Rough figures, taken from calculations and perturbed at random

Q: What does approximate DFT-HSE06 give for the vacancy–W complex (V(O)–W(Hf)) in hafnium zirconate (space group #7) (ordered alloy structure)?
A: The (4+/3+) CTL above the VBM is 2.25 eV.

Task: estimate the approximate DFT-HSE06 result for Al on Hf's site next to a vacancy of O in monoclinic HfO2 (space group P21/c).
Answer: (+/0) CTL above the VBM 4.45 eV

Q: What does approximate DFT-HSE06 give for the Sn–O complex (Sn(C)–O(C)) in diamond (carbon)?
A: The (−/2−) CTL above the VBM is 4.12 eV.

Q: What does approximate DFT-HSE06 give for the N–F complex (N(O)–F(O)) in quartz-type germanium oxide (remark: F_O–N_O(+1) has rearranged away from the named sites; F_O–N_O(0) has rearranged away from the named sites)?
A: The (+/0) CTL above the VBM is 1 eV.

Q: What does approximate DFT-HSE06 give for the Hf–Ca complex (Hf(Y)–Ca(Y)) in cubic yttrium(III) oxide (space group #206) (remark: at or just beyond a band edge in HSE06)?
A: The (−/2−) CTL above the VBM is 5.73 eV.

Task: estimate the approximate DFT-HSE06 result for the Zn–N complex (Zn(Sn)–N(O)) in tetragonal rutile stannic oxide.
Answer: (2+/0) CTL above the VBM 2.17 eV

Q: What does approximate DFT-HSE06 give for Hf on Al's site next to Y on Al's site in alpha-Al2O3 (space group R-3c) (remark: some electrons of Hf_Al–Y_Al(-2) may be the host's own)?
A: The (−/2−) CTL above the VBM is 7.87 eV.

Q: What does approximate DFT-HSE06 give for the Hf–F complex (Hf(La)–F(O)) in A-lanthanum(III) oxide?
A: The (+/−) CTL above the VBM is 4.48 eV.